Output of a DFT surrogate (not simulated directly)

| Formula | Space group | Case | Functional | Remark | Formation energy of the defect with the Fermi level at mid-gap, under growth conditions that favour it [eV] |
|---|---|---|---|---|---|
| Cd5ZnO6 | C2/m | silicon in an interstitial position (Si_{i}) | an ML model of the study of a defect (r²SCAN, against HSE06's band edges) | further charges may be stable | -1.38 |
| Hg2Be2AuAlTe6 | C2 | interstitial Ir | an ML model of the study of a defect (r²SCAN+rVV10, against HSE06's band edges) | further charges may be stable | 2.95 |